Calculated results with some random noise added

B on Ga's site next to C on N's site in hexagonal GaN was studied in approximate HSE06, where its binding energy (positive if they attract) (B_Ga(0) + C_N(-1) → B_Ga–C_N(-1)) equals 0.57 eV.

Within approximate HSE06, the interstitial Mo atom in charge state +4 in Ga2O3 (β-phase, unpaired electrons: 2) (remark: r2SCAN's barrier changed by +0.31 eV from the smaller supercell to the larger, so it may not be converged in the cell's size; In r2SCAN a form with the displaced host atom further from the guest, or the host further rearranged, lies up to 0.3 eV below the lowest compact form) is found to have a rate-limiting migration barrier (along [0 0 1]) of 1.51 eV.

Within approximate HSE06, a nearest-neighbor pair of a F atom at an interstitial site and a N atom occupying an O site in monoclinic HfO2 (remark: N_O–F_i(+4) can rearrange into a lower defect; the host may rearrange around N_O–F_i(+4); N_O–F_i can rearrange into a lower defect; the host may rearrange around F_i(0); F_i can rearrange into a lower defect) is found to have a pair binding energy at total charge +4 of 1.86 eV.

Within approximate HSE06, Y occupying one Al site paired with the Hf_Al substitutional defect at nearest-neighbour distance in α-Al2O3 is found to have a binding energy for E_F pinned at mid-gap of 0.05 eV.

Within approximate HSE06, In on the Si sublattice and Si at an interstitial site side by side in silicon is found to have an energy of the +1/0 transition above the valence band top of 0.86 eV.

Within approximate HSE06, an Al_Si substitution next to substitutional silicon on the nitrogen sublattice in β-Si3N4 (remark: Al_Si–Si_N(+4) may not be converged) is found to have a (+4/+2) level measured from the valence band maximum of 0.5 eV.

A Ga_Si substitution paired with an oxygen atom occupying a carbon site in 4H-SiC was studied in approximate HSE06, where its binding energy associated with Ga_Si(-1) + O_C(0) → Ga_Si–O_C(-1) equals 0.26 eV.

Zr on Al's site next to Zr on Al's site in wurtzite AlN [P63mc] was studied in approximate HSE06, where its +2/+1 ionization level above the VBM equals 3.66 eV.

Within approximate HSE06, a vacant Zn site next to a vacancy on the Zn site in zinc-blende ZnSe (remark: v_Zn–v_Zn(0) can rearrange into a lower defect; the host may rearrange around v_Zn–v_Zn(0); v_Zn–v_Zn can rearrange into a lower defect) is found to have an association energy for v_Zn(0) + v_Zn(0) → v_Zn–v_Zn(0) of 1.63 eV.

Within approximate HSE06, the H_i defect in the first coordination shell of the N-on-O substitution in sinoite (Si2N2O) is found to have a binding energy for all-neutral constituents of 4.65 eV.

The Ga_As-Te_As complex in zinc-blende GaAs was studied in approximate HSE06, where its 0/-1 thermodynamic level (from VBM) equals 0.53 eV.

F on O moving with a neighbouring V_O in charge state +3 in TiO2 [I41/amd] (anatase) was studied in approximate r2SCAN (remark: The guest and the vacancy have formal charges of one sign, so they may repel, and be kept together only by the definition; The lowest form's or the saddle's largest moves, in the smaller cell and then in HSE06, add up to over 0.8 Å, so HSE06's value is less sure), where its kinetic barrier to long-range diffusion (in all three dimensions) equals 1.78 eV.